Rough figures, taken from calculations and perturbed at random

1. baddeleyite (O2Zr), N_O–La_Zr: approximate HSE (remark: the host may rearrange around La_Zr–N_O(+6); La_Zr–N_O(+6) may not be converged; the host may rearrange around La_Zr(+1)) E_bind ((La_Zr-N_O)⁶⁺ formed from La_Zr⁺ + N_O⁵⁺, energy cost of separating the pair) 1.22 eV
2. monoclinic HfO2, Li_i–Ba_Hf: approximate HSE E_bind ((Ba_Hf-Li_i)⁻ formed from Ba_Hf²⁻ + Li_i⁺, energy cost of separating the pair) 0.83 eV
3. rutile O2Ti, bromine diffusing interstitially, q = -1: approximate r²SCAN (remark: In r2SCAN another form that isn't compact lies up to 0.2 eV below the one that the barrier counts from; The lowest form's or the saddle's largest moves, in the smaller cell and then in HSE06, add up to over 0.8 Å, so HSE06's value is less sure) 3D migration barrier 1.3 eV
4. β-Ga2O3, cobalt diffusing interstitially, q = +3: approximate HSE (remark: r2SCAN's barrier changed by -0.31 eV from the smaller supercell to the larger, so it may not be converged in the cell's size; At the highest saddle the closed shell isn't the lowest electronic state; If the spin changes on the way, to 4 unpaired electrons, the barrier in r2SCAN in the smaller cell could be as low as 1.05 eV; In r2SCAN, in the smaller cell, this record's own spin lies at only 0.96 eV at the highest saddle of the path with 4 unpaired electrons; If the spin changes on the way, to 2 unpaired electrons, the barrier in r2SCAN could be as low as 0.83 eV; If the spin changes on the way, to 2 unpaired electrons, the barrier in HSE06 could be as low as 0.78 eV; In r2SCAN, in the smaller cell, this record's own spin lies at only 0.80 eV at the highest saddle of the path with 2 unpaired electrons) energy barrier for migration along [0 1 0] 1.7 eV
5. β-N4Si3, vanadium diffusing interstitially, q = +2, unpaired electrons: 3: approximate HSE energy barrier for migration along [0 0 1] 1.18 eV
6. diamond cubic Si [Fd-3m], Ga_Si–Au_Si: approximate HSE (remark: at or just beyond a band edge in HSE06) (+/2+) level relative to the valence band maximum 0.14 eV
7. α-Al2O3, F_O–Cl_O: approximate HSE (0/2+) level relative to the valence band maximum 6.71 eV
8. ordered Hf0.5Zr0.5O2 [Pc], O_i–Ta_Hf, chemically ordered alloy: approximate HSE (remark: the host may rearrange around Ta_Hf–O_i(-3); the host may rearrange around Ta_Hf–O_i(-4); some electrons of Ta_Hf–O_i(-4) may be the host's own) (4-/3-) level relative to the valence band maximum 5.26 eV
9. A-La2O3, H_i–Zr_La: approximate HSE (remark: a level of Zr_La(0) may be missing) E_bind (neutral pair from neutral constituents, energy cost of separating the pair) 3.47 eV
10. zinc-blende CdTe [F-43m], Cl on Te's site next to Ga on Cd's site: approximate HSE E_bind (neutral pair from neutral constituents, energy cost of separating the pair) 0.24 eV
11. MgO [Fm-3m], Li on Mg's site next to Ti on Mg's site: approximate HSE E_bind (neutral pair from neutral constituents, energy cost of separating the pair) 5.46 eV
12. wurtzite GaN [P63mc], Ca on Ga's site next to Li on Ga's site: approximate HSE E_bind (E_F at midgap, energy cost of separating the pair) -0.42 eV
13. bixbyite In2O3 [Ia-3], F_i–N_O: approximate HSE (remark: N_O–F_i(+1) can rearrange into a lower defect; the host may rearrange around N_O–F_i(+1); N_O–F_i can rearrange into a lower defect; F_i can rearrange into a lower defect) E_bind ((N_O-F_i)⁺ formed from N_O²⁺ + F_i⁻, energy cost of separating the pair) 1.44 eV
14. 4H-SiC [P63mc], As on Si's site next to Si on C's site: approximate HSE (remark: As_Si–Si_C(+1) can rearrange into a lower defect; As_Si–Si_C can rearrange into a lower defect) (-/+) level's depth below the conduction band minimum 0.17 eV
15. cubic AsB [F-43m], V_B–Be_B: approximate HSE (2-/-) level relative to the valence band maximum 0.77 eV
16. wurtzite AlN [P6_3mc], N_i–Zr_Al: approximate HSE E_bind ((Zr_Al-N_i)⁰ formed from Zr_Al⁺ + N_i⁻, energy cost of separating the pair) 1.59 eV
17. α-quartz SiO2 [P3221], Mg on Si's site next to interstitial Cu: approximate HSE (remark: Mg_Si–Cu_i(+1) can rearrange into a lower defect; Mg_Si–Cu_i(0) can rearrange into a lower defect; Mg_Si–Cu_i can rearrange into a lower defect) (0/+) level relative to the valence band maximum 0.94 eV
18. 2H-MoS2, P_S–C_S: approximate HSE (remark: C_S–P_S(-2) has its parts in two layers; C_S–P_S(-3) has its parts in two layers; at or just beyond a band edge in HSE06) (3-/2-) level relative to the valence band maximum 1.61 eV
19. Y2O3 [Ia-3], Mn migration by the interstitial mechanism, bixbyite, charge +2, unpaired electrons: 5: approximate r²SCAN 3D migration barrier 0.41 eV